Estimates for ideal, clean interfaces

Compound, Method, Remark, Result
Cu3Au(111) on top of C-ended antiperovskite-type Ti3AlC(001), ML-r2SCAN+rVV10, "this method has passed no lab check, and failed one on pairs that react", reversible work per unit area to separate the interface into two free surfaces 2.8 J m-2
Cu3Au-type PaIr3(110) on hexagonal Zr5Al3C(10-10), ML-r2SCAN+rVV10, -, work per unit area to separate the interface into two free surfaces 5 J m-2
cubic SrF2(110) on cubic AgCl(100), ML-r2SCAN+rVV10, -, work per unit area to separate the interface into two free surfaces 0.6 J m-2
cubic ScS(100) on orthorhombic Pd3B(001), ML-r2SCAN+rVV10, -, work per unit area to separate the interface into two free surfaces 2 J m-2
hexagonal YCuO2(11-20) on cubic PrN(100), ML-r2SCAN+rVV10, -, work per unit area to separate the interface into two free surfaces 1 J m-2
orthorhombic V3B4(001) on bcc Cr(110), ML-r2SCAN+rVV10, -, work per unit area to separate the interface into two free surfaces 4.6 J m-2
P42/nmc HfO2(101) on P-3m1 CaMg2N2(0001), ML-r2SCAN+rVV10, -, work per unit area to separate the interface into two free surfaces 1.8 J m-2
R-3m TlBiTe2(01-12) on Fm-3m Li3Sb(111), ML-r2SCAN+rVV10, -, work per unit area to separate the interface into two free surfaces 0.6 J m-2
cubic TiRu(111) on cubic CeO2(111), ML-r2SCAN+rVV10, this method failed a lab check: work of separation, work per unit area to separate the interface into two free surfaces 2.5 J m-2
β-Mo2N(001) on hexagonal Cd(0001), ML-r2SCAN+rVV10, -, work per unit area to separate the interface into two free surfaces 1.9 J m-2
Fm-3m HfC(100) on Pm-3m SrHg(111), ML-r2SCAN+rVV10, -, work per unit area to separate the interface into two free surfaces 1.4 J m-2
tetragonal CoGa3(111) on trigonal TiS2(0001), ML-r2SCAN+rVV10, this method failed a lab check: work of separation, work per unit area to separate the interface into two free surfaces 1 J m-2